{"compound": "Ca3AgSi2", "space_group": "Pnma", "method": "ML-r2SCAN", "density [g/cm³]": 3.1}
{"compound": "Ga2Ni12Si7", "space_group": "P-6", "method": "ML-r2SCAN", "reflectance (550 nm) [%]": 52}
{"compound": "Sm3VO6", "space_group": "R-3, No. 148", "system": "calculated at 300 K", "method": "ML-r2SCAN+U", "lattice thermal conductivity (c) [W/(m K)]": 5}
{"compound": "Rb2K3AuAs2", "space_group": "P63/mmc, No. 194", "system": "H interstitial, Δμ at the growth limit of lowest defect ΔHf", "method": "ML-r2SCAN with HSE06 band edges", "remark": "further charges may be stable", "formation energy with Fermi level at valence band top (charge +1) [eV]": 0.5}
{"compound": "Sb2CPH3F14", "space_group": "P21/m, No. 11", "method": "ML-r2SCAN+rVV10 shifted to the HSE06 gap", "onset of direct absorption at 10 per μm [eV]": 7.4}
{"compound": "glassy Ge39Sb16Se45 (at.%)", "method": "ML-r2SCAN+rVV10", "remark": "a learned potential made the glass", "mean coordination": 3}
{"compound": "MgMo2O4(AsO4)2", "space_group": "P21/c, No. 14", "method": "ML-r2SCAN", "strongest infrared line [cm-1]": 762}
{"compound": "Y2VRu5Ag2", "space_group": "P4/mbm, No. 127", "method": "ML-r2SCAN", "absorption of a small sphere in water (400 to 700 nm) [μm²/μm³]": 11}
{"compound": "ZrSc3Ti4Ir16", "space_group": "P4/mmm, No. 123", "method": "ML-r2SCAN", "bulk over shear modulus": 1.9}
{"compound": "BBi2IO8", "space_group": "Cmmm, No. 65", "method": "ML-r2SCAN", "estimated least direct gap with spin-orbit coupling [eV]": 1.8}
{"compound": "silver aluminate", "space_group": "C2/m, No. 12", "method": "ML-r2SCAN+U", "elastic constant (C66) [GPa]": 73}
{"compound": "LiBaSb", "space_group": "Pnma, No. 62", "method": "ML-r2SCAN", "electron mass (along c) [m_e]": 0.8}